Surrogate-model predictions

Se on Si's site next to interstitial Li in diamond cubic Si (Fd-3m) was studied in ML-HSE06, where its charge-conserving binding energy for Se_Si(+1) + Li_i(+1) → Se_Si–Li_i(+2) equals -0.23 eV.
Within estimated HSE06, a Li atom occupying a Cd site paired with a V_Cd vacancy in zinc-blende CdTe (F-43m) is found to have a complex binding energy with E_F at the valence band's top of 0.31 eV.
A vacant Zn site paired with C at an interstitial site at nearest-neighbour distance in zinc-blende ZnS was studied in surrogate HSE06, where its energy released by the reaction v_Zn(-2) + C_i(0) → v_Zn–C_i(-2) equals 1.15 eV.
Within ML-HSE06, the nearest-neighbour pair of one Co atom in an interstitial position and P occupying one Te site in zinc-blende ZnTe is found to have a binding energy of the complex formed via P_Te(-1) + Co_i(+1) → P_Te–Co_i(0) of 0.63 eV.
La on W's site next to interstitial H in 2H-WSe2 (P63/mmc) was studied in ML-predicted HSE06, where its Fermi-level-dependent binding energy at mid-gap equals 0.92 eV.
Within ML-HSE06, the Ta_Zr-V_O pair in Hf0.5Zr0.5O2 in hafnia's polar orthorhombic form, with Hf and Zr in alternate (001) planes is found to have a binding energy (positive if they attract) (Ta_Zr(-3) + v_O(-2) → Ta_Zr–v_O(-5)) of 0.5 eV.
Interstitial Cr next to interstitial N in InGaZnO4 (P2/m) (an ordered alloy) was studied in ML-predicted HSE06, where its fixed-charge binding energy (q = +2) equals 1.35 eV.
As replacing a Si atom next to a Li_i interstitial in α-quartz SiO2 (P3221) was studied in estimated HSE06, where its binding energy (positive if they attract) (between neutral defects) equals 4.89 eV.